Surrogate-model predictions

With ML-estimated DFT-HSE06, we obtain for a complex of substitutional Ru on the Si site and Cl at an interstitial site in 4H-SiC (P63mc) an association energy (positive if bound) for Ru_Si[+] + Cl_i[+] -> (Ru_Si-Cl_i)[2+] of 0.3 eV.
Calculations on a complex of substitutional Lu on the Hf site and substitutional Si on the O site in monoclinic HfO2 (P21/c) with ML-estimated DFT-HSE06 yield an association energy (positive if bound) for Lu_Hf[-] + Si_O[0] -> (Lu_Hf-Si_O)[-] of 0.25 eV.
With ML-estimated DFT-HSE06, we obtain for a complex of substitutional Li on the Al site and K at an interstitial site in alpha-Al2O3 (R-3c) an association energy (positive if bound) for Li_Al[+] + K_i[+] -> (Li_Al-K_i)[2+] of 0.53 eV.
With ML-estimated DFT-HSE06, we obtain for a complex of substitutional Hf on the Si site and substitutional Sc on the Si site in low quartz (SiO2) an association energy (positive if bound) for Fermi level at the conduction band minimum of -0.19 eV.